# Values estimated by a neural network for real and hypothetical materials (not calculations)

We ran ML-DFT-r2SCAN on La2Pt8B (Amm2, #38) and found that its real part ε_1 of the complex permittivity for 633 nm light is -4.7. When Au4Zn5 (I4/mmm, #139) is calculated with ML-DFT-r2SCAN, the real part ε_1 of the complex permittivity for 633 nm light is -21.0. When DyCuAuP (Cm, #8) is calculated with ML-DFT-r2SCAN, the real part ε_1 of the complex permittivity for 633 nm light is 9.4. We ran ML-DFT-r2SCAN on ZrPo2Te3 (Cmcm, #63) and found that its real part ε_1 of the complex permittivity for 633 nm light is 6.0. We ran ML-DFT-r2SCAN on Lu4YAu5 (P4/mmm) and found that its real part ε_1 of the complex permittivity for 633 nm light is -5.0. We ran ML-DFT-r2SCAN on Ta9Zn14Pd6 (I4/mmm) and found that its real part ε_1 of the complex permittivity for 633 nm light is -1.7. When ScZn5 (P6/mmm, #191) is calculated with ML-DFT-r2SCAN, the real part ε_1 of the complex permittivity for 633 nm light is 2.3. We ran ML-DFT-r2SCAN on Y12MgCo6 (Im-3, #204) and found that its real part ε_1 of the complex permittivity for 633 nm light is 0.6. When MoAg5 (Cmmm) is calculated with ML-DFT-r2SCAN, the real part ε_1 of the complex permittivity for 633 nm light is -9.4. We ran ML-r2SCAN+rVV10 on CaPSe2F (P4/nmm, #129) and found that its real part ε_1 of the complex permittivity for 633 nm light is -1.7. We ran ML-DFT-r2SCAN on CaBa2Ni (Cmcm, #63) and found that its real part ε_1 of the complex permittivity for 633 nm light is -4.7. When Sc3Pd2Zn7 (R-3m) is calculated with ML-DFT-r2SCAN, the real part ε_1 of the complex permittivity for 633 nm light is -7.1. We ran ML-DFT-r2SCAN on Mn4Mo4Cr (Fmmm, #69) and found that its real part ε_1 of the complex permittivity for 633 nm light is 1.3. When ScZrNb4Cu3 (P4/nmm, #129) is calculated with ML-DFT-r2SCAN, the real part ε_1 of the complex permittivity for 633 nm light is -2.1. When Mn5Nb5Rh2 (Cmmm, #65) is calculated with ML-DFT-r2SCAN, the real part ε_1 of the complex permittivity for 633 nm light is -3.2. When Zr2Au4PtSn3 (P-4m2, #115) is calculated with ML-DFT-r2SCAN, the real part ε_1 of the complex permittivity for 633 nm light is 2.4.